Estimates for ideal, clean interfaces

film of Pt₂Ge(11-21) [P-62m] on Ta₅Si₃(101) [I4/mcm] | estimated r2SCAN+rVV10 | W_sep 4.3 J/m2